Machine-learned estimates follow: all values approximate what the named method would give, and none is a calculation or measurement. Some random noise has been added.

Estimated binding energy (isolated defects minus complex) for neutral defects for the boron interstitial adjacent to manganese incorporated on the tungsten sublattice in 2H-WSe₂ (ML-predicted HSE06): 2.2 eV.
The predicted binding energy E_b (neutral defects, isolated defects minus complex) for the Sc_C–Na_C complex in diamond (carbon), using ML-predicted HSE06, is 5.2 eV.
Note on Cr on N's site next to interstitial Al in Si2N2O (Cmc21): complex binding energy (isolated defects minus complex) for neutral defects with ML-predicted HSE06 is about 3.6 eV.
Here the binding energy of the complex (positive means attraction) for neutral defects for Ta on Ge's site next to interstitial C in alpha-quartz GeO2 (P3121) is given by ML-predicted HSE06 as 2.8 eV.
With the ML-predicted HSE06 functional, the E_bind (neutral pair from neutral constituents, positive if bound) for the complex formed by Al-site Ge and an interstitial Fe atom in θ-Al₂O₃ (C2/m, no. 12) works out to about 0.34 eV.
Based on ML-predicted HSE06, the neutral-state binding energy for monolayer WSe2 containing the Sn_W substitutional defect and Zr substituting for W as nearest neighbours is estimated at about 0.9 eV.
[ML-predicted HSE06] The binding energy (positive if they attract) (between neutral defects) for Sc_i–Ca_W in 2H-WS2 is 1.9 eV.
Entry for a vacancy of Ce next to As on Ce's site in ceria (CeO2) (Fm-3m): ML-predicted HSE06 association energy (> 0 is attractive) for neutral pair from neutral constituents = 2.1 eV.
ML-predicted HSE06 puts the binding energy (positive if they attract) (between neutral defects) for the copper-cobalt pair (Cu_Sr–Coᵢ) in antiferrodistortive O₃SrTi at 4.2 eV.
Note on Be on W's site next to interstitial Ag in 2H-WSe2 (P63/mmc): pair binding energy (positive = bound) for neutral pair from neutral constituents with ML-predicted HSE06 is 1.9 eV.
